Na2MnSn2Se6 [I4/mcm] by ML-r²SCAN+rVV10 → hole density-of-states effective mass 4.2 m_0
BaMo3O10 [P21/c] by ML-r²SCAN+U → volume magnetization μ0M 0.007 T
TbSiCo2 [P-1] by ML-r²SCAN → ε″ (interband, 5 eV) 7.89
YMnPd6 [P-4m2] by ML-r²SCAN → C12 123 GPa
RaCaV2O7 [P1] by ML-r²SCAN → highest infrared intensity among the vibrational modes 1775 km/mol
Mn3Ru3Sn2Ge [P3] by ML-r²SCAN → Young's modulus E 160 GPa
TaSe2I2 [C2/m] by ML-r²SCAN with spin–orbit coupling → coefficient α of the SOC-induced valence-band spin splitting 0.0000 eV Å
ZrTiV3Ir6Pt4 [P4/nmm] by ML-r²SCAN → atomization energy per atom 6.73 eV per atom
Pt4Ag3 [R3] by ML-r²SCAN → imaginary part of the dielectric constant at a wavelength of 633 nm 20.1
Ca5Sc5Al3Pt3 [I4/mcm] by ML-r²SCAN → atomization energy per atom 4.31 eV per atom
TiAl(101)/TiSi(001) interface by ML-r²SCAN+rVV10 (remark: this method failed a lab check) → contact angle θ 59 °
DyPdCuSi2 [I-4m2] by ML-r²SCAN → unscreened free-carrier plasma energy ħω_p 5.62 eV
TiCa(CH2)3 [C2/c] by ML-HSE06 → electronic part of the polarisability (αel) 12.3 Å³ per formula unit
Li6Ca6Eu3Am2Sb3O26 [Pc] by ML-r²SCAN+U shifted to the HSE06 gap → Vd 12.5
NaSrB5O9 [P21/c], at 300 K by ML-r²SCAN → τ_median of heat-conducting phonons 4.9 ps
HfFe5 [P6/mmm] by ML-r²SCAN → ε″ (interband, 3 eV) 15.5
Ag6ZnCa [P-6m2] by ML-r²SCAN → C11 113 GPa
Pt4Ir3 [R3] by ML-r²SCAN → predicted electronic band gap Eg with SOC included 0.00 eV
FrSbS2 [P2_1/c] by ML-r²SCAN+rVV10 → hole density-of-states effective mass 3.89 m_0
CaCo2SnSi [I4mm] by ML-r²SCAN → optical reflectivity R at 650 nm 46.4 %
IrTiSe4 [Cm] by ML-r²SCAN+rVV10 → spectral width of the hyperbolic regime 0.126 eV
RbYSe2 [P-3m1] by ML-HSE06+D3 → atomic volume 28.8 Å^3/atom
LaAl5Ir4Pd3 [P4/mmm] by ML-r²SCAN → ε″ (interband, 1.25 eV) 26.8
BaHfTi2Ag [I4mm] by ML-r²SCAN → C11 92 GPa